Machine-learning estimates, not calculations

ML-predicted r²SCAN+rVV10 gives Fm-3m LiCl(100) on Pcca BiGaO3(001) an interface separation energy of 0.47 J/m^2.
ML-predicted r²SCAN+rVV10 gives P213 RhSi(111) on Fm-3m Au(111) an interface separation energy of 2.59 J/m^2.
ML-predicted r²SCAN+rVV10 gives CuGaS₂ (110)/CaF₂ (111) an interface separation energy of 0.35 J/m^2.
ML-predicted r²SCAN+rVV10 gives Zr (0001)/La₂Pd₂O₅ (100) (remark: this method failed a lab check: work of separation) an interface separation energy of 4.63 J/m^2.
ML-predicted r²SCAN+rVV10 predicts that Cr₂O₃ (0001)/TlAgTe (001) has an interface separation energy of 1.15 J/m^2.
ML-predicted r²SCAN+rVV10 predicts that Rh(001) on Na2O(111) (antifluorite structure) (remark: this method failed a lab check: a work of adhesion's change between two substrates) has a work of interfacial separation per unit area of 0.78 J/m^2.
ML-predicted r²SCAN+rVV10 predicts that BaNb₄O₆ (001)/Ge₄As₂Te₇ (0001) (remark: this method failed a lab check: work of separation) has an interface separation energy of 0.7 J/m^2.
ML-predicted r²SCAN+rVV10 gives Cr₂AlC (10-10)/Ti₃AlN (110) an interface separation energy of 3.56 J/m^2.
ML-predicted r²SCAN+rVV10 gives P63/mmc Dy(0001) on P63/mmc Sr(0001) an interface separation energy of 1.32 J/m^2.
ML-predicted r²SCAN+rVV10 predicts that Er (0001)/Tl (10-10) has an interface separation energy of 1.9 J/m^2.
ML-predicted r²SCAN+rVV10 predicts that F-43m BeTe(110) on Fm-3m Rb2O(110) has an interface separation energy of 0.46 J/m^2.
ML-predicted r²SCAN+rVV10 predicts that ScAl₃ (110)/ScAuSn (110) (remark: this method failed a lab check: work of separation) has an interface separation energy of 2.16 J/m^2.